ML-r2SCAN with HSE06 band edges gives a substitutional Si impurity at the N site (Si_N) in monoclinic N6ScY5 (space group C2/m) (remark: further charges may be stable) a (1-/0) thermodynamic transition level above the valence band edge of 0.98 eV.

ML-r2SCAN with HSE06 band edges gives Li on Zn's site in ZnS (space group R3m) (remark: further charges may be stable) a (1-/0) thermodynamic transition level above the valence band edge of 0.29 eV.

ML-r2SCAN with HSE06 band edges predicts that a substitutional Ir impurity at the O site (Ir_O) in orthorhombic O3Sr (space group Aea2) (remark: further charges may be stable) has a (1-/0) thermodynamic transition level above the valence band edge of 3.19 eV.

ML-DFT-HSE06 gives a substitutional Eu impurity at the La site (Eu_La) in orthorhombic LaMg2N4Nb (space group Pmn21) (remark: further charges may be stable) a (1-/0) thermodynamic transition level above the valence band edge of 2.18 eV.

ML-DFT-HSE06 gives a substitutional Ge impurity at the Ga site (Ge_Ga) in hexagonal Ga2S3 (space group P61) (remark: further charges may be stable) a (1-/0) thermodynamic transition level above the valence band edge of 1.90 eV.

ML-DFT-HSE06 gives Cr on Sn's site in CaSnO3 (space group R-3) (remark: further charges may be stable) a (1-/0) thermodynamic transition level above the valence band edge of 2.48 eV.

ML-r2SCAN with HSE06 band edges predicts that a substitutional Mg impurity at the Al site (Mg_Al) in rhombohedral AlAsSeZn (space group R3m) (remark: further charges may be stable) has a (1-/0) thermodynamic transition level above the valence band edge of 0.17 eV.

ML-r2SCAN with HSE06 band edges gives a substitutional Co impurity at the Ga site (Co_Ga) in rhombohedral ordered In0.75Ga0.25Se0.125S0.875 (space group R3m) (remark: further charges may be stable) a (1-/0) thermodynamic transition level above the valence band edge of 0.83 eV.